Surrogate-model predictions

Q: What does ML-predicted r2SCAN+rVV10 give for Fd-3m La2Zr2O7(110) on Pm-3m Na3OCl(110)?
A: The work of separation W_sep is 0.9 J/m2.

Q: What does ML-predicted r2SCAN+rVV10 give for P63/mmc Tc(10-11) on Imm2 SrSi6N8(010) (remark: this method failed a lab check: work of separation)?
A: The work of separation W_sep is 2.8 J/m2.

Task: estimate the ML-predicted r2SCAN+rVV10 result for F-43m VFeSb(100) grown on Pm-3m SrZrO3(100).
Answer: work of separation W_sep 1.7 J/m2

Task: estimate the ML-predicted r2SCAN+rVV10 result for Fm-3m Pt(110) grown on Pnma La2TiO5(100) (remark: this method failed a lab check: work of separation).
Answer: work of separation W_sep 1.9 J/m2

Task: estimate the ML-predicted r2SCAN+rVV10 result for Pm-3m Pd3Sn(100) grown on Pm-3m TiIr3(100).
Answer: work of separation W_sep 5.7 J/m2

Q: What does ML-predicted r2SCAN+rVV10 give for F-43m ZnTe(100) grown on I4/mmm Sr2TiO4(001)?
A: The work of separation W_sep is 0.7 J/m2.

Q: What does ML-predicted r2SCAN+rVV10 give for Pnma MgB4(101) grown on P-3m1 CaZn2As2(10-11)?
A: The work of separation W_sep is 1.4 J/m2.

Task: estimate the ML-predicted r2SCAN+rVV10 result for P63mc ZnO(10-10) grown on P42/mcm AgTaF6(001).
Answer: work of separation W_sep 0.8 J/m2

Task: estimate the ML-predicted r2SCAN+rVV10 result for Fm-3m HgPo(110) grown on Imma BaAg2(011).
Answer: work of separation W_sep 1.6 J/m2

Q: What does ML-predicted r2SCAN+rVV10 give for R-3c Ni3C(11-23) grown on Fd-3m YPt2(100)?
A: The work of separation W_sep is 3.2 J/m2.

Q: What does ML-predicted r2SCAN+rVV10 give for I41/amd MoB(001) grown on P3121 IrGe4(0001)?
A: The work of separation W_sep is 2.8 J/m2.

Task: estimate the ML-predicted r2SCAN+rVV10 result for Pm-3m Ni3Si(111) grown on Fm-3m Al(111).
Answer: work of separation W_sep 3.5 J/m2

Task: estimate the ML-predicted r2SCAN+rVV10 result for Be(0001)/rutile-structured TiO2(100) (remark: this method failed a lab check: a work of adhesion's change between two substrates).
Answer: work of separation W_sep 1.4 J/m2

Task: estimate the ML-predicted r2SCAN+rVV10 result for Pnma Ir2Si(001) grown on Pmc21 InGaN2(100) [wurtzite (11-20)] (remark: this method failed a lab check: work of separation).
Answer: work of separation W_sep 2.5 J/m2

Q: What does ML-predicted r2SCAN+rVV10 give for P63/mmc WSe2(0001) grown on P4mm PbTiO3(100)?
A: The work of separation W_sep is 0.4 J/m2.

Q: What does ML-predicted r2SCAN+rVV10 give for I41/a BaWO4(001) on Pm-3m KMgF3(100)?
A: The work of separation W_sep is 0.9 J/m2.

Q: What does ML-predicted r2SCAN+rVV10 give for Im-3m Nb(110) grown on Fm-3m Co(110)?
A: The work of separation W_sep is 4.5 J/m2.

Q: What does ML-predicted r2SCAN+rVV10 give for P63/mmc Ru(0001) on P6222 TaGe2(10-11)?
A: The work of separation W_sep is 4 J/m2.

Q: What does ML-predicted r2SCAN+rVV10 give for Pnma Cr3C(011) grown on Ibam Ti6Ge5(010)?
A: The work of separation W_sep is 4.9 J/m2.

Task: estimate the ML-predicted r2SCAN+rVV10 result for Fm-3m TbN(100) grown on Fm-3m ScN(100).
Answer: work of separation W_sep 1.2 J/m2

Task: estimate the ML-predicted r2SCAN+rVV10 result for P63/mmc Ti2AlN(0001) grown on Fdd2 Sr3As4(010) (remark: this method failed a lab check: work of separation).
Answer: work of separation W_sep 2.9 J/m2

Q: What does ML-predicted r2SCAN+rVV10 give for Im-3m V(100) on P4mm BaTiO3(210) (remark: this method failed a lab check: work of separation)?
A: The work of separation W_sep is 2.6 J/m2.

Task: estimate the ML-predicted r2SCAN+rVV10 result for Pmmn TaNi3(001) on Pnma BaBr2(001) (remark: this method failed a lab check: work of separation).
Answer: work of separation W_sep 0.9 J/m2

Q: What does ML-predicted r2SCAN+rVV10 give for Pm-3m SrMg(111) grown on Fd-3m LuIr2(111)?
A: The work of separation W_sep is 2.8 J/m2.

Task: estimate the ML-predicted r2SCAN+rVV10 result for Pm-3m CsPbF3(100) on Fd-3m MgIn2S4(100).
Answer: work of separation W_sep 0.5 J/m2

Q: What does ML-predicted r2SCAN+rVV10 give for P63/mmc Re(0001) on Pbcn W2C(010)?
A: The work of separation W_sep is 5.4 J/m2.

Q: What does ML-predicted r2SCAN+rVV10 give for Im-3m Fe(110) grown on P21/c As2Se3(010) (remark: this method failed a lab check: work of separation)?
A: The work of separation W_sep is 2.1 J/m2.

Q: What does ML-predicted r2SCAN+rVV10 give for Pnnm CuSe2(010) on Pca21 ZrO2(210) (remark: this method failed a lab check: work of separation)?
A: The work of separation W_sep is 0.7 J/m2.

Q: What does ML-predicted r2SCAN+rVV10 give for Im-3m Ir3Ge7(100) on I4/mcm SrS2(112) (remark: this method failed a lab check: work of separation)?
A: The work of separation W_sep is 1.1 J/m2.

Q: What does ML-predicted r2SCAN+rVV10 give for Pm-3m ThTe(110) grown on Pnma BaCO3(001) (remark: this method failed a lab check: work of separation)?
A: The work of separation W_sep is 0.9 J/m2.

Q: What does ML-predicted r2SCAN+rVV10 give for P63/mmc Ru(10-11) on Cmcm Fe3Al2Si4(010)?
A: The work of separation W_sep is 4.6 J/m2.

Q: What does ML-predicted r2SCAN+rVV10 give for P63/mcm Sc5Si3(0001) on R-3m Ti5Al2C3(0001)?
A: The work of separation W_sep is 3.5 J/m2.